Estimated by a model fitted to DFT

compound & symmetry & case & theory & remark & result \\
\hline
cubic diamond (C) & - & Bi on C's site next to Mg on C's site & surrogate HSE06 & - & binding energy for E_F pinned at mid-gap 4.99 eV \\
polar orthorhombic HfO2 & Pca21 & nearest-neighbor pair of an extra, interstitial nitrogen atom and phosphorus substituting for hafnium & ML-HSE06 & - & binding energy (positive if they attract) (P_Hf(+1) + N_i(+1) → P_Hf–N_i(+2)) 1.14 eV \\
monoclinic ZrO2 & - & extra, interstitial F atom beside a Cu atom at an interstitial site & ML-estimated HSE06 & - & binding energy, neutral complex from neutral partners 4.02 eV \\
diamond cubic Si & - & nearest-neighbor pair of a N interstitial and a Zn_Si substitution & ML-estimated HSE06 & shallow levels aren't counted & distance of the +1/0 level below the conduction band 0.86 eV \\
4H-SiC & - & extra, interstitial C atom next to a Li interstitial & surrogate HSE06 & shallow levels aren't counted & energy of the 0/-1 transition above the valence band top 2.01 eV \\
fcc Ir & - & Ge_Ir–V_Ir pair & ML-r2SCAN & - & energy barrier for diffusion (excluding formation) 2.12 eV \\
α-Al2O3 & - & K_Al-P_Al complex & estimated HSE06 & shallow levels aren't counted & position of the -2/-4 level above the VBM 6.81 eV \\
tetragonal GeO2 & - & substitutional W on the Ge site in the first coordination shell of the In_Ge substitutional defect & estimated HSE06 & - & fixed-charge binding energy (q = -1) 0.13 eV \\